Rough figures, taken from calculations and perturbed at random

InP, -4 state of vacancy-mediated Mg_In (V_In partner), zinc-blende by approximate r2SCAN (remark: The guest and the vacancy have formal charges of one sign, so they may repel, and be kept together only by the definition; In r2SCAN a form with the empty site further from the guest, or the host further rearranged, lies up to 0.2 eV below the lowest compact form) → migration barrier (in all three dimensions) 1.85 eV